Calculated results with some random noise added

[approximate r2SCAN] rhombohedral YOF, interstitially diffusing As [-1] (remark: The lowest form's or the saddle's largest moves, in the smaller cell and then in HSE06, add up to over 0.8 Å, so HSE06's value is less sure): migration enthalpy (in all three dimensions) = 1.22 eV
[approximate r2SCAN] GaAs [F-43m], interstitially diffusing Au in the +1 charge state, zinc-blende: activation energy for migration (in all three dimensions) = 0.56 eV
[approximate r2SCAN] Al2O3 [C2/m], migration of interstitial Cl, θ-phase, charge +1: hopping barrier for long-range diffusion (along [0 1 0]) = 0.54 eV
[approximate r2SCAN] BAs, interstitial O atom, q = 0, zinc-blende: migration barrier (in all three dimensions) = 2.63 eV
[approximate r2SCAN] Y2O3 [Ia-3], migration of interstitial fluorine, bixbyite, charge -1: migration barrier (in all three dimensions) = 2.12 eV
[approximate HSE06] AlAs [F-43m], +1 state of the interstitial B atom, zinc-blende: migration energy (in all three dimensions) = 0.24 eV
[approximate r2SCAN] polar orthorhombic HfO2, Ca atom at an interstitial site with charge +2 (remark: r2SCAN's barrier changed by +0.47 eV from the smaller supercell to the larger, so it may not be converged in the cell's size): migration enthalpy (along [0 0 1]) = 2.29 eV